Estimates for ideal, clean interfaces

CoSi2(111) grown on LaTe(100) was studied in surrogate r2SCAN+rVV10, where its interfacial work of separation equals 1.8 J/m^2.

Within surrogate r2SCAN+rVV10, AlF3(01-12) grown on Rb2PtC2(11-20) is found to have an interfacial work of separation of 0.6 J/m^2.

Within surrogate r2SCAN+rVV10, MgAu(110) grown on LaMg3(110) is found to have an interfacial work of separation of 1.9 J/m^2.

Within surrogate r2SCAN+rVV10, SrPd5(10-10) grown on BeO2H2(101) (remark: this method failed a lab check: work of separation) is found to have an interfacial work of separation of 0.6 J/m^2.

ThRh3(110) grown on Fe3Al(110) was studied in surrogate r2SCAN+rVV10, where its interfacial work of separation equals 5 J/m^2.

Within surrogate r2SCAN+rVV10, Fd-3m YPt2(111) on Imm2 Cu2GeTe3(121) is found to have an interfacial work of separation of 2.6 J/m^2.

FeSi(100) grown on Rb2Te(110) was studied in surrogate r2SCAN+rVV10, where its interfacial work of separation equals 0.7 J/m^2.

Within surrogate r2SCAN+rVV10, P63/mmc Re(0001) on Fdd2 Au2O3(010) (remark: this method failed a lab check: work of separation) is found to have an interfacial work of separation of 5.2 J/m^2.

Within surrogate r2SCAN+rVV10, Pm-3m PdCu3(110) on P-6m2 ZrTe(10-10) is found to have an interfacial work of separation of 1.7 J/m^2.

Within surrogate r2SCAN+rVV10, Ru7B3(10-10) grown on TiIr3(100) is found to have an interfacial work of separation of 5.2 J/m^2.

Within surrogate r2SCAN+rVV10, ThP(100) grown on Mn2Au(110) is found to have an interfacial work of separation of 1.9 J/m^2.

Pd2Si(10-10) grown on tetragonal HfO2(101) was studied in surrogate r2SCAN+rVV10 (remark: this method failed a lab check: work of separation), where its interfacial work of separation equals 1.5 J/m^2.

Within surrogate r2SCAN+rVV10, BaSiO3(001) grown on PbClF(001) is found to have an interfacial work of separation of 0.4 J/m^2.

Within surrogate r2SCAN+rVV10, Cmc21 WP2(010) on P-3m1 La2O3(0001) (remark: this method failed a lab check: work of separation) is found to have an interfacial work of separation of 0.8 J/m^2.

PrMg2(100) grown on Pt6Si5(001) was studied in surrogate r2SCAN+rVV10, where its interfacial work of separation equals 3.4 J/m^2.

Within surrogate r2SCAN+rVV10, Al(111) grown on BaO(100) (remark: this method failed a lab check: work of separation) is found to have an interfacial work of separation of 0.9 J/m^2.

Zr5Ge3(10-10) grown on YPt3(100) was studied in surrogate r2SCAN+rVV10, where its interfacial work of separation equals 4.8 J/m^2.

P6/mmm LaZn5(0001) on Fm-3m CoSi2(110) was studied in surrogate r2SCAN+rVV10, where its interfacial work of separation equals 2.7 J/m^2.

Within surrogate r2SCAN+rVV10, R3m NiS(10-11) on I4/mmm Bi2O2Se(103) (remark: this method failed a lab check: work of separation) is found to have an interfacial work of separation of 0.7 J/m^2.

F-43m InAs(110) on P42/nmc ZrO2(100) was studied in surrogate r2SCAN+rVV10, where its interfacial work of separation equals 0.7 J/m^2.

Within surrogate r2SCAN+rVV10, Pt5Se4(001) grown on SrPd2(110) is found to have an interfacial work of separation of 2 J/m^2.

Within surrogate r2SCAN+rVV10, Au(111) on LaGaO3(120) (orthorhombic perovskite structure) (remark: this method failed a lab check: a work of adhesion's change between two substrates) is found to have an interfacial work of separation of 0.9 J/m^2.

ScNi2(111) grown on Sb2Te3(0001) was studied in surrogate r2SCAN+rVV10 (remark: this method failed a lab check: work of separation), where its interfacial work of separation equals 2.2 J/m^2.

Within surrogate r2SCAN+rVV10, Cu2ZnGeS4(001) grown on CaTiO3(010) is found to have an interfacial work of separation of 1 J/m^2.

CoSn2(110) grown on IrO2(110) was studied in surrogate r2SCAN+rVV10, where its interfacial work of separation equals 2.3 J/m^2.

Within surrogate r2SCAN+rVV10, Ti(10-11) grown on Bi(0001) is found to have an interfacial work of separation of 2.1 J/m^2.

K2O(110) grown on Gd3NbO7(100) was studied in surrogate r2SCAN+rVV10, where its interfacial work of separation equals 2 J/m^2.

TaO2(100) grown on Mo3B2(110) was studied in surrogate r2SCAN+rVV10, where its interfacial work of separation equals 2.8 J/m^2.

R-3c Ga2O3(01-12) on Fd-3m C(110) was studied in surrogate r2SCAN+rVV10, where its interfacial work of separation equals 2.3 J/m^2.

Within surrogate r2SCAN+rVV10, ErSb(100) grown on YVO4(110) (remark: this method failed a lab check: work of separation) is found to have an interfacial work of separation of 0.8 J/m^2.

Within surrogate r2SCAN+rVV10, Cu3Sn(001) grown on Co2B(101) is found to have an interfacial work of separation of 2.9 J/m^2.

Cr2AlC(0001) grown on Pd3Sn(100) was studied in surrogate r2SCAN+rVV10, where its interfacial work of separation equals 4.8 J/m^2.